Estimated by a model fitted to DFT

crystal, functional, remark, separation work [J/m^2]
Im-3m Mo(110) on P63/mmc Ti3SiC2(10-12), ML-r²SCAN+rVV10, -, 4.51
Fm-3m Au(100) on I4/mmm BaO2(110), ML-r²SCAN+rVV10, this method failed a lab check: work of separation, 0.76